Estimated by a model fitted to DFT

Calculations on the Ca_In substitutional defect as a nearest neighbour of S at a site normally held by O in bixbyite In2O3 with ML-predicted HSE06 yield a neutral-state association energy of 1.19 eV. Calculations on F at a P site paired with substitutional Zr on the Ga sublattice in zinc-blende GaP (space group F-43m) with surrogate HSE06 yield a binding energy of the +3 complex of -0.2 eV. With ML-estimated HSE06, we obtain for a nearest-neighbor pair of an extra, interstitial Cu atom and a Cr interstitial in monoclinic HfO2 a binding energy of the pair in charge state +5 of -0.94 eV. Calculations on the H interstitial carrying total charge -1 in SiO2 (space group P3221) (α-quartz) with ML-estimated r2SCAN yield a migration barrier of 0.85 eV.